Q: What does ML-DFT-r2SCAN give for VTa (Pm-3m)?
A: The DOS at EF is 1.13 per eV per atom.

Task: estimate the ML-DFT-r2SCAN result for AlLa3 (Pnnm).
Answer: smallest intraband plasma frequency 2.54 eV